At room temperature, RbUCuF3 has an ML-estimated atomic volume of 17.41 Å³/atom.